Estimates, from a fitted model

compound | ML-estimated rigidity modulus [GPa]
NbGe0.1446C0.8194: 150
La₁₁O₂₀: 54
Mn₀.₀₉Mg₂.₉₁Sb₁.₄₉₂₅Bi₀.₄₉₇₅Te₀.₀₁: 16
KBe₂I₅: 6.3
Fe₀.₂₅Cu₀.₇₅: 51
Ta₁₁Mo₆: 75
Ti₀.₉₉Ag₀.₀₁C₀.₉₇: 190
Sr₀.₇₅La₁.₂₅C₂.₅₆₆: 32
Ca2Y2S2WO14: 37
NaZnVO₄: 29
Al₂Ga₃Sb₄P: 34
SrIn₃: 21
tetragonal Cu₅SiB₂ (I4/mcm): 67
In₀.₉₃Cd₀.₀₇: 7.5
TiBeNi2Sb2: 63
Hf₀.₉₅Ti₀.₀₅N₀.₉₆₇: 170